# A fitted model's guesses for real and hypothetical materials (not first-principles results)

ML-r2SCAN+rVV10 run on TiAl(101) on YVO4(100) (zircon structure) (remark: this method failed a lab check) finished: work of interfacial separation per unit area = 1.4 J m⁻²
ML-r2SCAN run on Co₀.₇₅Zr₀.₁₃P₀.₁₂ glass (remark: a learned potential made the glass) finished: mass per unit volume = 8.1 g/cm3
ML-r2SCAN run on amorphous Si44La41Sr15 oxynitride with 6% N (remark: a learned potential made the glass) finished: estimated band gap (tail states included) = 3.9 eV
ML-r2SCAN+rVV10 run on NaF(100) on BaNb₇O₉(001) (remark: this method failed a lab check) finished: interface separation energy = 0.7 J m⁻²
ML-r2SCAN+rVV10 run on LiCaSb (F-43m), (211) surface finished: specific surface energy = 0.8 J m⁻²
ML-r2SCAN run on ZrIr3 on 4H-SiC(0001) finished: areal energy density of the interface = 1.3 J m⁻²
ML-HSE06 with spin–orbit coupling run on In0.625Al0.0625Ga0.3125As/GaSb on In0.25Al0.75P(001) (remark: this method failed a lab check) finished: valence band offset (In₀.₆₂₅Al₀.₀₆₂₅Ga₀.₃₁₂₅As relative to GaSb) = -1.0 eV
ML-r2SCAN run on barium in tungsten at 600 K finished: intergranular segregation free energy = -3.1 eV
ML-r2SCAN run on Ag (Fm-3m), dilute Sb solute finished: solution energy E_sol (elemental solute reference) = 0.2 eV
ML-r2SCAN run on Mg₂Pd₃Sb (P3̄m1, no. 164) finished: bulk elastic modulus = 114 GPa
ML-r2SCAN+rVV10 run on Bi₂O₂Se(103) on TiSi(001) (remark: this method failed a lab check) finished: interface separation energy = 1.7 J m⁻²
ML-r2SCAN+rVV10 run on Cs₂Hg₃Br₈ (C2/m, no. 12) finished: bulk elastic modulus = 13 GPa
ML-r2SCAN run on NiBBi (C2/c), B and Ni on each other's sites, charge: 0 finished: site-exchange energy for two neighboring atoms = 2.6 eV
ML-r2SCAN+rVV10 with HSE06 band edges run on ordered ZnTe₀.₇₅S₀.₂₅ (R3m, no. 160), Teᵢ center, in the growth that favours it most (remark: further charges may be stable) finished: defect formation energy with EF halfway between the VBM and CBM = 2.0 eV
ML-r2SCAN, without spin-orbit coupling, over all directions run on Ti₈Nb₃SbO₂₆ (P1, no. 1) finished: electron band mass = 2.1 mₑ
ML-r2SCAN with HSE06 band edges run on CaZn₃(CO₃)₄ (R32, no. 155), F_{O} center (remark: further charges may be stable) finished: E(+/0) - E_VBM = 3.8 eV